## In0.875Al0.125As/In0.4375Ga0.5625As heterostructure on Hg0.625Mg0.375S(001)
ML-HSE06+SOC results
remark: this method failed a lab check
electron barrier from the first layer into the second: 0.05 eV

## Cd0.9375Mg0.0625S/ZnS0.3125Se0.6875 heterostructure on InP(001)
ML-HSE06+SOC results
remark: this method failed a lab check
electron barrier from the first layer into the second: 0.56 eV

## Ge/ZnS0.625Te0.375 heterostructure on GaAs(001)
ML-HSE06+SOC results
remark: this method failed a lab check
electron barrier from the first layer into the second: 0.22 eV

## GaSb/GaAs0.3125Sb0.6875 heterostructure on In0.375Al0.625As(001)
ML-HSE06+SOC results
remark: this method failed a lab check
electron barrier from the first layer into the second: -0.20 eV

## In0.6875Al0.3125As/Hg0.1875Cd0.8125S0.375Se0.625 heterostructure on InP(110)
ML-HSE06+SOC results
remark: this method failed a lab check
electron barrier from the first layer into the second: -0.50 eV

## Mg0.375Zn0.625O/In0.1875Al0.0625Ga0.75N heterostructure on GaN(0001)
ML-HSE06+SOC results
remark: this method failed a lab check
electron barrier from the first layer into the second: -0.62 eV

## In0.1875Al0.3125Ga0.5As/In0.4375Al0.5625As0.625P0.375 heterostructure on InP(001)
ML-HSE06+SOC results
remark: this method failed a lab check
electron barrier from the first layer into the second: 0.31 eV

## In0.9375Al0.0625P/Al0.75Ga0.25Sb heterostructure on InP(110)
ML-HSE06+SOC results
remark: this method failed a lab check
electron barrier from the first layer into the second: 0.41 eV

## Hg0.6875Mg0.3125S/Hg0.6875Zn0.3125S heterostructure on ZnSe(001)
ML-HSE06+SOC results
remark: this method failed a lab check
electron barrier from the first layer into the second: -0.13 eV

## In0.375Al0.625As/Hg0.0625Cd0.9375Se heterostructure on InAs(110)
ML-HSE06+SOC results
remark: this method failed a lab check
electron barrier from the first layer into the second: -0.43 eV

## In0.5Ga0.5As0.0625Sb0.9375/In0.25Al0.75As0.1875Sb0.8125 heterostructure on GaSb(001)
ML-HSE06+SOC results
remark: this method failed a lab check
electron barrier from the first layer into the second: 0.65 eV

## In0.1875Al0.8125As/AlAs0.5P0.5 on GaAs(001)
ML-HSE06+SOC results
remark: this method failed a lab check
electron barrier from the first layer into the second: -0.29 eV

## Al0.75Ga0.25As/In0.5Al0.5As0.5P0.5 heterostructure on GaAs(001)
ML-HSE06+SOC results
remark: this method failed a lab check
electron barrier from the first layer into the second: -0.02 eV

## AlAs0.75P0.25/In0.25Al0.75P on Si0.25Ge0.75(001)
ML-HSE06+SOC results
remark: this method failed a lab check
electron barrier from the first layer into the second: -0.08 eV

## GaAs0.1875Sb0.8125/InP heterostructure on In0.625Al0.375As(001)
ML-HSE06+SOC results
remark: this method failed a lab check
electron barrier from the first layer into the second: -0.33 eV

## In0.625Ga0.375As/In0.1875Ga0.8125As0.625Sb0.375 heterostructure on InP(110)
ML-HSE06+SOC results
remark: this method failed a lab check
electron barrier from the first layer into the second: 0.32 eV

## Al0.1875Ga0.8125As0.8125P0.1875/Al0.3125Ga0.6875As heterostructure on AlAs0.375P0.625(001)
ML-HSE06+SOC results
remark: this method failed a lab check
electron barrier from the first layer into the second: -0.01 eV

## In0.5Ga0.5As/In0.0625Al0.9375As0.5Sb0.5 on Ge(110)
ML-HSE06+SOC results
remark: this method failed a lab check
electron barrier from the first layer into the second: 0.20 eV

## Zn0.1875Cd0.125Mg0.6875S0.75Se0.25/In0.375Ga0.625As heterostructure on InP(001)
ML-HSE06+SOC results
remark: this method failed a lab check
electron barrier from the first layer into the second: -0.84 eV

## In0.875Ga0.125As/AlP heterostructure on In0.75Al0.25As(001)
ML-HSE06+SOC results
remark: this method failed a lab check
electron barrier from the first layer into the second: 0.45 eV

## GaAs/GaAs0.3125Sb0.6875 heterostructure on GaSb(001)
ML-HSE06+SOC results
remark: this method failed a lab check
electron barrier from the first layer into the second: 0.39 eV

## In0.0625Ga0.9375As/Hg0.125Zn0.375Cd0.5Se0.5625Te0.4375 heterostructure on GaSb(001)
ML-HSE06+SOC results
remark: this method failed a lab check
electron barrier from the first layer into the second: 0.37 eV

## In0.8125Al0.1875As0.5P0.5/Al0.5Ga0.5As0.25Sb0.75 on InP(001)
ML-HSE06+SOC results
remark: this method failed a lab check
electron barrier from the first layer into the second: 0.68 eV

## GaAs0.5P0.5/GaAs0.4375P0.5625 heterostructure on InP(001)
ML-HSE06+SOC results
remark: this method failed a lab check
electron barrier from the first layer into the second: 0.01 eV

## In0.5625Ga0.4375As0.5625P0.4375/In0.4375Ga0.5625P heterostructure on GaAs(001)
ML-HSE06+SOC results
remark: this method failed a lab check
electron barrier from the first layer into the second: 0.39 eV

## Al0.3125Ga0.6875As/In0.0625Al0.9375As0.125P0.875 heterostructure on Ge(110)
ML-HSE06+SOC results
remark: this method failed a lab check
electron barrier from the first layer into the second: -0.35 eV

## InAs/Al0.875Ga0.125Sb on InAs(001)
ML-HSE06+SOC results
remark: this method failed a lab check
electron barrier from the first layer into the second: 1.36 eV

## InAs/InAs0.75Sb0.25 heterostructure on InAs0.5625P0.4375(001)
ML-HSE06+SOC results
remark: this method failed a lab check
electron barrier from the first layer into the second: 0.07 eV

## Hg0.4375Mg0.5625Se/In0.25Al0.75As0.5Sb0.5 heterostructure on InP(001)
ML-HSE06+SOC results
remark: this method failed a lab check
electron barrier from the first layer into the second: 1.06 eV

## Si0.75Ge0.25/In0.0625Al0.8125Ga0.125As0.1875P0.8125 on Ge(110)
ML-HSE06+SOC results
remark: this method failed a lab check
electron barrier from the first layer into the second: 0.22 eV

## In0.1875Al0.8125P/Hg0.25Zn0.5Cd0.25S heterostructure on GaP(001)
ML-HSE06+SOC results
remark: this method failed a lab check
electron barrier from the first layer into the second: -0.41 eV

## Si0.625Ge0.3125Sn0.0625/Si0.5625Ge0.4375 heterostructure on Si0.75Ge0.25(001)
ML-HSE06+SOC results
remark: this method failed a lab check
electron barrier from the first layer into the second: 0.06 eV